Estimates for ideal, clean interfaces

## Fe3Al2Si4(010) on a lead(100) substrate
ML-estimated r²SCAN+rVV10 results
ideal work of separation (W_sep): 1.69 J/m²

## P6/mmm ThNi2(10-10) on P-3m1 SrZn2P2(10-11)
ML-estimated r²SCAN+rVV10 results
remark: this method failed a lab check: work of separation
ideal work of separation (W_sep): 2.13 J/m²

## Pm-3m HoHg(110) on P21212 Pd7Se4(100)
ML-estimated r²SCAN+rVV10 results
ideal work of separation (W_sep): 2.97 J/m²

## vanadium(100) on a LuPd(100) substrate
ML-estimated r²SCAN+rVV10 results
ideal work of separation (W_sep): 3.47 J/m²

## NbIr(101) on an aluminum(111) substrate
ML-estimated r²SCAN+rVV10 results
ideal work of separation (W_sep): 4.29 J/m²

## Ru2B3(10-12) on a silver selenate (111) substrate
ML-estimated r²SCAN+rVV10 results
remark: this method failed a lab check: work of separation
ideal work of separation (W_sep): 1.93 J/m²

## Ba2Nb5O9(001) on a scandium trialuminide (100) substrate
ML-estimated r²SCAN+rVV10 results
ideal work of separation (W_sep): 1.85 J/m²

## tungsten disulfide (0001) on a sodium oxide (110) substrate
ML-estimated r²SCAN+rVV10 results
ideal work of separation (W_sep): 0.37 J/m²

## NdHg(100) on a Ti5Se4(110) substrate
ML-estimated r²SCAN+rVV10 results
ideal work of separation (W_sep): 1.7 J/m²

## Be(0001) on CaF2(111) (fluorite structure)
ML-estimated r²SCAN+rVV10 results
remark: this method failed a lab check: a work of adhesion's change between two substrates
separation work: 0.43 J/m²

## P-3m1 Rb2PtC2(10-10) on P63mc ZnO(10-10)
ML-estimated r²SCAN+rVV10 results
ideal work of separation (W_sep): 0.54 J/m²

## P63/mmc PdTe(10-10) on Pnma CaZrO3(001)
ML-estimated r²SCAN+rVV10 results
remark: this method failed a lab check: work of separation
ideal work of separation (W_sep): 0.59 J/m²

## Co2FeAl(111) on a scandium vanadate (101) substrate
ML-estimated r²SCAN+rVV10 results
remark: this method failed a lab check: work of separation
ideal work of separation (W_sep): 1.58 J/m²

## magnesium stannide (111) on a tungsten disulfide (0001) substrate
ML-estimated r²SCAN+rVV10 results
ideal work of separation (W_sep): 0.5 J/m²

## ZnPdF6(0001) on a rubidium oxide (111) substrate
ML-estimated r²SCAN+rVV10 results
ideal work of separation (W_sep): 1.7 J/m²

## Ti2AlC(0001) on a Nb2B3(010) substrate
ML-estimated r²SCAN+rVV10 results
ideal work of separation (W_sep): 3.93 J/m²

## niobium gallium carbide (0001) on a scandium diboride (0001) substrate
ML-estimated r²SCAN+rVV10 results
ideal work of separation (W_sep): 8.44 J/m²

## F-43m AlAs(110) on P213 OsSi(110)
ML-estimated r²SCAN+rVV10 results
ideal work of separation (W_sep): 2.01 J/m²

## strontium(111)–strontium fluoride (110) interface
ML-estimated r²SCAN+rVV10 results
remark: this method failed a lab check: a work of adhesion's change between two substrates
separation work: 0.52 J/m²

## HoRh(110) on a strontium titanate (110) substrate
ML-estimated r²SCAN+rVV10 results
remark: this method failed a lab check: work of separation
ideal work of separation (W_sep): 1.86 J/m²

## R-3c InF3(10-14) on Fm-3m RbH(110)
ML-estimated r²SCAN+rVV10 results
ideal work of separation (W_sep): 1.65 J/m²

## Ta2GaC(0001) on an yttrium diboride (10-11) substrate
ML-estimated r²SCAN+rVV10 results
ideal work of separation (W_sep): 3.47 J/m²

## Ta(110) on LaInO3(001) (orthorhombic perovskite structure)
ML-estimated r²SCAN+rVV10 results
remark: this method failed a lab check: a work of adhesion's change between two substrates
separation work: 3.73 J/m²

## strontium(111)–Si-ended pentamolybdenum trisilicide (110) interface
ML-estimated r²SCAN+rVV10 results
remark: this method has passed no lab check, and failed one on pairs that react
separation work: 1.81 J/m²

## molybdenum(100) on a lanthanum vanadate (001) substrate
ML-estimated r²SCAN+rVV10 results
remark: this method failed a lab check: work of separation
ideal work of separation (W_sep): 2.07 J/m²

## Fddd TiGe2(010) on I4/mmm MoSi2(101)
ML-estimated r²SCAN+rVV10 results
ideal work of separation (W_sep): 2.58 J/m²

## rhombohedral gallium oxide (01-12) on a strontium pyroborate (101) substrate
ML-estimated r²SCAN+rVV10 results
ideal work of separation (W_sep): 1.12 J/m²

## zirconium trialuminide (001) on a lithium iodide (100) substrate
ML-estimated r²SCAN+rVV10 results
remark: this method failed a lab check: work of separation
ideal work of separation (W_sep): 0.29 J/m²

## dinickel silicide (001) on a PtAl(100) substrate
ML-estimated r²SCAN+rVV10 results
ideal work of separation (W_sep): 3.03 J/m²

## TaRu(110) on a nickel germanide (011) substrate
ML-estimated r²SCAN+rVV10 results
ideal work of separation (W_sep): 3.74 J/m²

## FeNi3(111) on a Ta2Ni(110) substrate
ML-estimated r²SCAN+rVV10 results
ideal work of separation (W_sep): 5.33 J/m²

## MgCu2(111) on a silver(111) substrate
ML-estimated r²SCAN+rVV10 results
ideal work of separation (W_sep): 2.62 J/m²